Neural-network predictions for known or invented materials

vanadium dioxide (VO2) (P-1) was studied in ML-r2SCAN+rVV10, where its phonon free energy at 600 K equals -22 meV/atom. Within ML-DFT-r2SCAN, ScTi3CoSi3 (P4/nmm) is found to have a phonon free energy at 600 K of -84 meV/atom. Within ML-r2SCAN+rVV10, Mg4Cd3NiTeSe7 (I-42m) is found to have a phonon free energy at 600 K of -180 meV/atom. Ga5Se7 (R-3) was studied in ML-r2SCAN+rVV10, where its phonon free energy at 600 K equals -180 meV/atom. stillwellite-type calcium borophosphate was studied in ML-DFT-r2SCAN, where its phonon free energy at 600 K equals 18 meV/atom. CsNbC2 (P63/mmc) was studied in ML-DFT-r2SCAN, where its phonon free energy at 600 K equals -80 meV/atom. titanium monoantimonide (TiSb) (P63/mmc) was studied in ML-DFT-r2SCAN, where its phonon free energy at 600 K equals -157 meV/atom. Ga2CoLa3O9 (P-3m1) was studied in ML-r2SCAN+U, where its phonon free energy at 600 K equals -60 meV/atom. Within ML-r2SCAN+U, FeMgSiO4 (Pnma) is found to have a phonon free energy at 600 K of -10 meV/atom. Within ML-DFT-r2SCAN, GaZn2LiS4 (I-42m) is found to have a phonon free energy at 600 K of -109 meV/atom. Within ML-DFT-r2SCAN, Al2SiO6H2 (C2/c) is found to have a phonon free energy at 600 K of 75 meV/atom. bismuth dioxide (BiO2) (P21/c) was studied in ML-DFT-r2SCAN, where its phonon free energy at 600 K equals -91 meV/atom. Within ML-DFT-r2SCAN, Cs2Y2BeSnIr2Se5 (I-42m) is found to have a phonon free energy at 600 K of -198 meV/atom. Within ML-r2SCAN+rVV10, CdZnMg2Ge4P8 (I-4) is found to have a phonon free energy at 600 K of -105 meV/atom. Within ML-DFT-r2SCAN, Rb2MgAs4Pb3O17 (P212121) is found to have a phonon free energy at 600 K of -79 meV/atom. Within ML-DFT-r2SCAN, Zn2Se3O8 (C2/c) is found to have a phonon free energy at 600 K of -66 meV/atom.